Estimates from a network trained on simulations (not calculations):

When substitutional Mg on the Sr site in Mn3SrS4 (P2/c, #13) is calculated with ML-HSE06 (remark: further charges may be stable), the transition level above valence band (0/-1) is 2.69 eV.

We ran ML-r²SCAN with HSE06 band edges on substitutional vanadium on the Lu site in Lu4BaSi5O17 (P21/m, #11) (remark: further charges may be stable) and found that its transition level above valence band (0/-1) is 4.69 eV.

We ran ML-DD-RSH-CAM on a F monovacancy in Ag2SrBaTe2F2 (P4mm, #99) (remark: further charges may be stable) and found that its transition level above valence band (0/-1) is 2.80 eV.

When substitutional C on the As site in Mg2SrAs2 (P-3m1, #164) is calculated with ML-r²SCAN+rVV10 with HSE06 band edges (remark: further charges may be stable), the transition level above valence band (0/-1) is 0.46 eV.

When H vacancy in C2H3KS3 (P21/c) is calculated with ML-r²SCAN with HSE06 band edges (remark: further charges may be stable), the transition level above valence band (0/-1) is 2.02 eV.

When Cs on the O site in Cs2Mo2O7 (caesium dimolybdate) (C2/m, #12) is calculated with ML-r²SCAN with HSE06 band edges (remark: further charges may be stable), the transition level above valence band (0/-1) is 4.93 eV.

When Te on Ca's site in Ca3TeS2 (Fdd2) is calculated with ML-DD-RSH-CAM (remark: further charges may be stable), the transition level above valence band (0/-1) is 2.29 eV.

When N on O's site in Zn4RhTaO8 (C2/m) is calculated with ML-HSE06 (remark: further charges may be stable), the transition level above valence band (0/-1) is 0.93 eV.